## KRhCdH6 [P312], temperature: 300
ML-DFT-r2SCAN results
isotope-pure κph at T = 300 K, averaged over directions (BTE, r2SCAN): 3.5 W/mK